According to ML-r2SCAN+rVV10, a (001)-oriented InGa3 surface (I-42d, no. 122) has an electron work function of 4.3 eV.

According to ML-r2SCAN+U and HSE06, Sr6Al3V10Ir3O40 (P-4, no. 81) has a static ε_r of 11.

At the ML-r2SCAN with hybrid band edges level, a film of a-Ge0.8Hf0.2O2 on GaN (remark: a learned potential made the glass; this method failed a lab check) shows a CBO (barrier for electrons) of 1.2 eV.

According to ML-DFT (r2SCAN), Sc5C2O3 (C2/m, no. 12) has a ΔH_f of -2.4 eV/atom.

At the ML-hybrid DFT (HSE06) level, a (110)-oriented Ba3SrP2O surface (Cmce, no. 64) (from the bulk band edges) shows a valence band maximum below the vacuum level of 2.6 eV.

At the ML-DFT (r2SCAN) level, RaZnSbF7 (P21/c, no. 14) shows an average electron effective mass of 1.7 mₑ.

At the ML-DFT (r2SCAN) level, Ho6SbW4O22 (Ima2, no. 46) shows a B_0 of 167 GPa.

According to ML-HSE06 + SOC, In0.3125Al0.6875As0.1875P0.8125/Si0.75Ge0.25 (substrate: InP(001)) (remark: this method failed a lab check) has a valence band discontinuity ΔE_v (positive if higher in the first layer) of -0.7 eV.

According to ML-DFT (r2SCAN), LiLuO2 (R-3m, no. 166) has a modulus of rigidity of 51 GPa.

According to ML-HSE06, on the structure from r2SCAN+rVV10, C6H12CaO14P2 (P-1) has a high-frequency dielectric constant (HSE06) of 2.5.

According to ML-RPBE, a (11-2)-oriented TiTa5C4 surface (C2/m, no. 12) has a RPBE adsorption energy of H of -1.1 eV.

At the ML-HSE06 + SOC level, Si0.65625Ge0.34375/Si0.96875Sn0.03125 (substrate: Si0.875Sn0.125(001)) (remark: this method failed a lab check) shows a conduction band discontinuity ΔE_c (positive if higher in the second layer) of -0.2 eV.

According to ML-r2SCAN+rVV10 with HSE06 band edges, K2MgH4(001) on a GaBO3(10-11) substrate has a valence band discontinuity ΔE_v (positive if higher in the film) of 3.1 eV.

At the ML-r2SCAN+rVV10 level, Ag3NbSe3S (R3m, no. 160) shows an average electron effective mass of 1.7 mₑ.

According to ML-hybrid DFT (HSE06), Bi2Mn4O17 (P-1, no. 2) has a predicted E_gap of 2.2 eV.

According to ML-DFT (r2SCAN), Y6RhPt2 (P21/c, no. 14) has a Drude plasma frequency of 1.7 eV.